compound; space group; case; method; remark; result
Hf2O2SeS; P4mm; -; ML-r²SCAN; -; static dielectric constant 22.9
Sc; P4132; dilute Pd solute; ML-r²SCAN; -; ΔH_sol (elemental solute reference) -1.51 eV
P21/m Zn3Mo2O9(001) on P63mc AlN(10-10), fit 3; -; -; ML-r2SCAN+rVV10; this method failed a lab check; work of interfacial separation 1.87 J/m²
Ni2RuTa4Se12; C2/m; -; ML-r2SCAN+rVV10; -; plasma frequency 1.18 eV
Tl4InCl5 (010); Cmm2; -; ML-r2SCAN+rVV10; -; ionisation energy 5.22 eV
Nb10P7 (151); C2/m; -; ML-r²SCAN; -; DFT-r2SCAN adsorption energy of atomic hydrogen -1.10 eV
a-Ge0.21As0.09S0.7; -; -; an ML model of a learned potential; -; volumetric mass density 2.44 g/cm^3
AgCdTiTaO6; R3; -; ML-HSE; -; ε∞ 5.21
K8Ag8Bi7ScCl40 (112); P-1; -; ML-r²SCAN; -; ionisation energy 6.37 eV
Na4YPu3S8; R-3m; -; ML-r²SCAN; -; formation energy per atom -1.98 eV/atom
DyScFeCo7; F-43m; -; ML-r²SCAN; -; formation energy per atom -0.13 eV/atom
BaPbZrHfO6; C2/c; (11-1) surface; ML-r²SCAN; -; γ_surf 1.08 J/m²
Ca2CoNb2O8; C2/c; -; ML-r2SCAN+U and HSE06; -; static dielectric constant 17.9
Ag2BeGeSe4; I-4; Zn atom occupying a Ge lattice site; ML-HSE; further charges may be stable; donor level (+1/0) above Ev 0.07 eV
Y3Si5 (1-10); P-1; -; ML-r²SCAN; -; γ_surf 1.00 J/m²
cubic GaAs(110) covered by hexagonal WC(11-20); -; -; ML-r2SCAN+rVV10 with HSE06 band edges; this method failed a lab check; Schottky barrier to the conduction band 0.59 eV